{"compound": "niobium nitride (10-10) [P-6m2] on MgRh2O4 (100) [Fd-3m]", "method": "ML-r²SCAN+rVV10", "remark": "this method failed a lab check", "work of separation W_sep [J/m²]": 2.1}
{"compound": "gadolinium aluminate (001) [Pnma] on niobium monoboride (010) [Cmcm]", "method": "ML-r²SCAN+rVV10", "remark": "this method failed a lab check", "work of separation W_sep [J/m²]": 2.7}